Values estimated by a neural network for known or invented materials

Calculations on CuGa2 in contact with AlGaN2(000-1) with ML-r²SCAN with HSE06 band edges (remark: this method failed a lab check) yield a Schottky barrier height for electrons of 1.6 eV.